the CuCs2I3(0 1 2) surface (Pnma) was studied in ML-r2SCAN+rVV10, where its energy of occupied surface states above the valence band maximum equals 0.207 eV.